# Estimates from a network trained on simulations for known or invented materials (not simulated directly)

## amorphous Hf0.57Si0.27Zr0.16O2
ML-r2SCAN with HSE06's shift results
remark: a learned potential made the glass; this method failed a lab check
n at 633 nm: 1.94